# Machine-learning estimates for real and hypothetical materials

ML-r²SCAN predicts that Mg$_3$B (magnesium boride) (space group C2/m, monoclinic) has a DOS at the Fermi level of 0.29 per eV per atom. ML-r²SCAN+U predicts that GaFeKO$_6$ (gallium iron potassium oxide) (space group P4$_2$nm, tetragonal) (at 300 K) has a LTC along the c-axis of 1.9 W m⁻¹ K⁻¹. ML-r²SCAN+rVV10 with HSE06 band edges gives a hexagonal C(0001)/tetragonal SnO$_2$(110) stack (remark: this method failed a lab check) a hole Schottky barrier of 3.1 eV. ML-r²SCAN predicts that CuFe$_6$Pd$_{12}$Sc$_2$Sn$_4$ (space group P4/mmm, tetragonal) has a lowest plasmon frequency of 13 eV.